{"compound": "a-Si23.9Al9.8Ca9O28.6N28.6", "method": "ML-r2SCAN+rVV10", "remark": "a learned potential made the glass", "Young's modulus of elasticity [GPa]": 140}
{"compound": "FeIrPd2", "space_group": "#123", "method": "ML-r2SCAN+rVV10", "predicted band gap Eg [eV]": 0.00}
{"compound": "Sb (0001) on top of rock salt-structured KCl (001)", "method": "ML-r2SCAN+rVV10", "remark": "this method failed a lab check", "work of separation (WoS) [J/m²]": 0.19}
{"compound": "YPt2 on Si(111)", "method": "ML-r2SCAN with HSE06 band edges", "remark": "this method failed a lab check", "n-type Schottky barrier height [eV]": 0.58}